Formula  Symmetry  Method  Effective mass (holes) [m_0]
BaNi(CO₃)₂  R3̄m  ML-r2SCAN+U  2.14
TbYCdTe₄  P2₁/c  ML-r2SCAN+rVV10  0.46